All values below are estimates from a machine-learned model of what the named method would give, not calculations or measurements. Some random noise has been added.

The ML-HSE06 number for the pair binding strength (energy by which the neutral pair lies below its separate neutral constituents) of a pair of adjacent defects in bulk 2H-WS2 comprising a vacant W site and an extra Hf atom between lattice sites is 5.57 eV.
Note that the ML-HSE06 pair dissociation energy (energy needed to split the neutral pair into isolated neutral defects) for an interstitial Ag atom with an interstitial Al atom as its nearest neighbour in Al2O3 (C2/m) is -1.0 eV.
Within ML-HSE06, the association energy (energy released on pairing, with all species neutral) for one Cl atom in an interstitial position and the Au_i defect side by side in zinc-blende BAs comes to 1.15 eV.
We consider Al2O3 (R-3c) with an interstitial Fe atom sitting right next to Nb substituting for Al, for which the ML-HSE06 pair binding strength (energy by which the neutral pair lies below its separate neutral constituents) is about 0.5 eV.
Question: For one Sr atom in place of a host Hf atom and interstitial Nb in adjacent positions in the HfO2 (P21/c) lattice, what is the binding energy (separated minus paired, all defects neutral) in ML-HSE06? Answer: 6.19 eV.
Within the ML-r2SCAN approximation, the interfacial segregation energy (energy at the preferred interface site, taking the semiconductor interior as zero) for an interstitial Au atom at the boundary between Si(110) and a film of V3Si (remark: an idealized interface) takes the value about -2.4 eV.
In the case of the interface between Nb(110) and SrO-ended cubic perovskite-type SrTiO3(001) containing Mn at a dose of 1.3e15 cm^-2 (remark: not checked against measurements), the relaxed work of adhesion from ML-r2SCAN is 1.5 J/m2.
Result for an interstitial O atom in the interfacial region of LaPd3/Si(001) (remark: an idealized interface), ML-r2SCAN level, interfacial dopant segregation energy: -1.1 eV.
When the Si monovacancy and Pt at a site normally held by Ge on neighbouring sites in SiGe, ordered as zinc blende (the real alloy is random) is treated with ML-HSE06, the neutral complex binding energy is 1.78 eV.
